# Surrogate-model predictions for possibly hypothetical materials (not simulated directly)

## Ni2V4N3 (space group P-31m)
ML-DFT-r2SCAN results
ρλ along the worst axis: 26.5 ×10⁻¹⁶ Ω m²

## Ga3ZrSr2Si4 (space group P-4m2)
ML-DFT-r2SCAN results
ρλ along the worst axis: 71 ×10⁻¹⁶ Ω m²

## Rh3In5Zr2Sm3La2 (space group Pnma)
ML-DFT-r2SCAN results
ρλ along the worst axis: 56 ×10⁻¹⁶ Ω m²

## YCo2BC (space group Cmcm)
ML-DFT-r2SCAN results
ρλ along the worst axis: 21.1 ×10⁻¹⁶ Ω m²